Estimates, from a fitted model

Columns: ML-estimated melting point T_m [K]; ML-estimated formation enthalpy [eV atom⁻¹]; ML-estimated compression modulus [gigapascals]; ML-estimated characteristic Debye temperature [K]; ML-estimated highest phonon frequency [wavenumbers]
tellurium tetrabromide is 450 -0.39 10.4 113 226
InAs0.02Sb0.98 is 810 -0.16 46.8 207 189
Ti0.12Nb0.88 is 2300 -0.05 160 266 225
Cs3PrBr6 (Fm-3m) is 1000 -2.2 13.1 113 167
Ho0.75Gd0.25S0.99O0.006 is 2400 -2.3 97 265 301
Ba2AlTlS5 is 1300 -1.6 37.5 215 508
HfCoGa is 1700 -0.55 151 340 266
Cl5As is 250 -0.59 7.6 149 470